| formula | functional | remark | Young's modulus [GPa] |
|---|---|---|---|
| non-crystalline Te58Sb31Se11 | ML-r2SCAN+rVV10 | a learned potential made the glass | 20.7 |
| amorphous Hf75Lu25 oxynitride with 50% N | ML-r2SCAN+rVV10 | a learned potential made the glass | 152 |